# Surrogate-model predictions (not first-principles results)

Fe2RhIr3 (Cmmm, No. 65)
functional: ML-r2SCAN
plasma frequency ω_p: 3.7 eV

Nb2Pd3Ru3 (Pmmm, No. 47)
functional: ML-r2SCAN
plasma frequency ω_p: 4.8 eV

Sr5Zn2Ga (I4/mcm)
functional: ML-r2SCAN
plasma frequency ω_p: 2.1 eV

MoNi9Al2 (P4/mmm, No. 123)
functional: ML-r2SCAN
plasma frequency ω_p: 2.1 eV

Zr6Co2Te6W3Se21 (Imm2)
functional: ML-r²SCAN+rVV10
plasma frequency ω_p: 0.9 eV

Zr3Tl2B4 (C2/m, No. 12)
functional: ML-r2SCAN
plasma frequency ω_p: 3.6 eV

Pd7Sn2Ga2 (P-1)
functional: ML-r2SCAN
plasma frequency ω_p: 4.5 eV

Zr5Si2P (I4/mcm, No. 140)
functional: ML-r2SCAN
plasma frequency ω_p: 2.5 eV

Sr2MgPt2 (Immm)
functional: ML-r2SCAN
plasma frequency ω_p: 4.5 eV

La2Au5Sn2 (C2/m)
functional: ML-r2SCAN
plasma frequency ω_p: 3.5 eV

Y4Ti3Ru (P4/mmm, No. 123)
functional: ML-r2SCAN
plasma frequency ω_p: 2.2 eV

Rh3Au13 (Amm2)
functional: ML-r2SCAN
plasma frequency ω_p: 4.3 eV

Ta3Rh2Al4 (C2/m, No. 12)
functional: ML-r2SCAN
plasma frequency ω_p: 3.3 eV

CaMgAu2Y2 (P-3m1)
functional: ML-r2SCAN
plasma frequency ω_p: 3.4 eV

Sn3SbAs (C2/c, No. 15)
functional: ML-r2SCAN
plasma frequency ω_p: 3.8 eV

MnSn2 (manganese distannide) (Fddd, No. 70)
functional: ML-r2SCAN
plasma frequency ω_p: 3.7 eV

Cs2CuNi3F12 (R-3m, No. 166)
functional: ML-r²SCAN+U
plasma frequency ω_p: 1.0 eV

Cu2SnTaTe5 (P1, No. 1)
functional: ML-r²SCAN+rVV10
plasma frequency ω_p: 1.7 eV

Nb4W3 (Cm, No. 8)
functional: ML-r2SCAN
plasma frequency ω_p: 6.8 eV

Ba8NiAu3 (C222, No. 21)
functional: ML-r2SCAN
plasma frequency ω_p: 1.9 eV

MnTaN2 (Cmcm, No. 63)
functional: ML-r²SCAN, from the Fermi surface
direction-averaged plasma frequency: 1.9 eV

Ni7Ir6Pd3Au2 (Cmce)
functional: ML-r2SCAN
plasma frequency ω_p: 3.8 eV

Zr2RhAs (P21/m, No. 11)
functional: ML-r2SCAN
plasma frequency ω_p: 3.3 eV

HfNi4Zn8 (I4/mmm)
functional: ML-r2SCAN
plasma frequency ω_p: 4.4 eV